Predictions of a model fitted to DFT for possibly hypothetical materials (not first-principles results)

zinc (0001)/scheelite-type barium tungstate (001) by ML-r²SCAN+rVV10 with HSE06 band edges => electron barrier 2.0 eV
vanadium (110)/litharge-type lead(II) oxide (001) by ML-r²SCAN+rVV10 with HSE06 band edges => electron barrier 0.5 eV
cadmium (0001)/zirconia (110) (polar orthorhombic hafnia type) by ML-r²SCAN+rVV10 with HSE06 band edges => electron barrier 1.9 eV
tin (100)/β-YF3-type yttrium fluoride (001) by ML-r²SCAN+rVV10 with HSE06 band edges => electron barrier 4.4 eV